# Properties predicted by machine learning for real and hypothetical materials (not calculations)

When amorphous Ge0.65Mg0.21In0.14O1.546N0.116 is calculated with ML-r2SCAN+rVV10 (remark: a learned potential made the glass), the modulus of elasticity is 88 GPa.
When Ca2HLiTe3 (space group #2) is calculated with ML-r2SCAN meta-GGA, the hole effective mass m_p* is 0.76 mₑ.
We ran ML-r2SCAN+rVV10 on amorphous Ga33Te67 (remark: a learned potential made the glass) and found that its density (d) is 5.38 g/cm3.
We ran ML-r2SCAN meta-GGA on amorphous (GeO2)0.62(BaO)0.38 (remark: a learned potential made the glass) and found that its static dielectric constant is 10.7.
We ran ML-r2SCAN with HSE06's shift on amorphous Ge32As34Sb17Se17 (remark: a learned potential made the glass; this method failed a lab check) and found that its estimated E_Tauc is 0.42 eV.
When a zinc-for-tin substitution (Zn(Sn)) in GeMg2P4Sn (space group #82) (under the most favorable growth conditions for the defect) is calculated with ML-r2SCAN with HSE06 band edges (remark: further charges may be stable), the formation energy for E_F in the middle of the band gap is 1.49 eV.
We ran ML-r2SCAN meta-GGA on an isolated Sb solute atom in Cr (space group #229) and found that its solution energy relative to the elemental solute is 1.21 eV.
We ran ML-r2SCAN+rVV10 on amorphous (SnO2)0.63(In2O3)0.26(Al2O3)0.11 (remark: a learned potential made the glass) and found that its density (d) is 6.29 g/cm3.
When a Pt3Pb/gallium nitride (10-10) Schottky junction is calculated with ML-r2SCAN with HSE06 band edges (remark: this method failed a lab check), the electron Schottky barrier is 1.49 eV.
We ran ML-r2SCAN+rVV10 on a-Si–Ti–O (21.3 at.% Si, 12 at.% Ti and 66.7 at.% O) (remark: a learned potential made the glass) and found that its energy of formation is -3.05 eV per atom.
We ran ML-r2SCAN meta-GGA on amorphous Fe18B73P9 (remark: a learned potential made the glass) and found that its energy of formation is 0.06 eV per atom.
When a (102) slab of AgBaFSe (space group #129) (from the bulk band edges) is calculated with ML-r2SCAN+rVV10, the ionization potential is 4.25 eV.